Formula, Symmetry, System, Theory, Remark, Result
Sc5Sn3 on top of 6H-SiC(0001), -, -, ML-r²SCAN with HSE06 band edges, this method failed a lab check, φ_Bn 0.90 eV
a-ZrO2 with a CoLa metal gate, -, -, ML-r²SCAN, a learned potential made the glass; this method failed a lab check, effective work function (EWF) 3.55 eV
monoclinic TeI, C2/m, -, ML-r²SCAN, -, ion-clamped dielectric constant (r²SCAN) 10.8
LaBiCu2O2Se2, P4mm, F on O's site, ML-HSE06, further charges may be stable, donor level (+/0) above E_v 1.02 eV
Be in Al at 550 K, -, -, ML-r²SCAN, -, grain boundary segregation free energy -0.38 eV
amorphous In69Ga24Ge7 oxide, -, -, ML-r²SCAN+rVV10, a learned potential made the glass, ΔE_form -1.83 eV atom⁻¹
TaNi2 on top of Ge(111), -, -, ML-r²SCAN with HSE06 band edges, this method failed a lab check, φ_Bn 0.58 eV
YAl3N4, Cm, -, ML-HSE06, -, clamped-ion dielectric permittivity ε(∞) 4.78
monoclinic Sn2La3O8Cl, C2/c, "Cl interstitial migration, ion charge: -1, path: the easiest", ML-r²SCAN on a learned potential's paths, -, migration energy barrier 0.53 eV
cubic SnAu6Th, Fm-3m, (111) face, ML-RPBE, -, RPBE ΔE_ads(*H) 0.15 eV
CaMnRuO6, C2, -, ML-r²SCAN+U, -, formation enthalpy -1.84 eV atom⁻¹
monoclinic PdZn2Tl2F8, C2/m, -, ML-r²SCAN and r²SCAN+rVV10, -, total (electronic + ionic) dielectric constant 11.2